{"formula": "monoclinic Bi₂(SeO₃)₂(SeO₄)", "sg": "C2/c, #15", "case": "N on the O site (NO)", "xc": "ML-r²SCAN, against HSE06's band edges", "defect's deepest level, from the nearer band edge [eV]": 2.1}
{"formula": "SrCuSi6Pt6", "sg": "Cmmm", "xc": "ML-r2SCAN", "interband ε2 (0.5 eV)": 26}
{"formula": "tetragonal Pd₅AlSn intermetallic", "sg": "P4/mmm, #123", "xc": "ML-r2SCAN", "width of hyperbolic range [eV]": 0.00}
{"formula": "cubic NiAl₂Te₄ (nickel aluminum telluride)", "sg": "Fd3̄m, #227", "xc": "ML-r2SCAN", "interband ε2 (2 eV)": 6.3}
{"formula": "Ti33Ge2Si13", "sg": "F222", "xc": "ML-r2SCAN", "net magnetic moment [μB/atom]": 0.00}
{"formula": "monoclinic Ca₅SnCl₁₂ (calcium tin chloride)", "sg": "C2/m, #12", "xc": "ML-r²SCAN+rVV10", "cohesive energy with spin-orbit coupling [eV/atom]": 4.1}
{"formula": "trigonal RbNaSeF₆", "sg": "P312, #149", "xc": "ML-r2SCAN", "electron mass (in the ab plane) [m_e]": 2.2}
{"formula": "non-crystalline H₇O₉₃ (density 3.084 g/cm³)", "xc": "ML-r²SCAN+rVV10", "remark": "a learned potential made the glass", "mean bond length [Å]": 1.66}
{"formula": "monoclinic SbSnSr₂", "sg": "P2₁, #4", "xc": "ML-r²SCAN+U+rVV10", "estimated least direct gap [eV]": 0.8}
{"formula": "monoclinic Mg₃PbS₄ (magnesium lead sulfide)", "sg": "C2, #5", "xc": "ML-r2SCAN", "ionic permittivity": 14}
{"formula": "InAg2Sn4", "sg": "Cmmm", "xc": "ML-r2SCAN", "colour CIELAB (L*)": 92}
{"formula": "TaNb2Al3Rh3", "sg": "P-421c", "xc": "ML-r2SCAN", "interband ε2 (0.5 eV)": 38}